Output of a DFT surrogate for real and hypothetical materials

Pd2Cu2In (space group Cmmm) by ML-DFT-r2SCAN -> ρ × λ (worst axis) 13.6 ×10⁻¹⁶ Ω m²
Mg3GeSbAsRh6 (space group R3) by ML-DFT-r2SCAN -> ρ × λ (worst axis) 19.9 ×10⁻¹⁶ Ω m²
Ba4Ge2F (space group I4/mmm) by ML-DFT-r2SCAN -> ρ × λ (worst axis) 82 ×10⁻¹⁶ Ω m²
Ca3Cu3Zn (space group C2/m) by ML-DFT-r2SCAN -> ρ × λ (worst axis) 26.9 ×10⁻¹⁶ Ω m²
BaRu2Sb2 (space group I4/mmm) by ML-DFT-r2SCAN -> ρ × λ (worst axis) 36.1 ×10⁻¹⁶ Ω m²
Sc2Ti4ZnIr2 (space group Pmmm) by ML-DFT-r2SCAN -> ρ × λ (worst axis) 30.5 ×10⁻¹⁶ Ω m²
MgSc4InGa24C5 (space group Amm2) by ML-DFT-r2SCAN -> ρ × λ (worst axis) 54 ×10⁻¹⁶ Ω m²
Mg2NbZn3 (space group R-3m) by ML-DFT-r2SCAN -> ρ × λ (worst axis) 23.0 ×10⁻¹⁶ Ω m²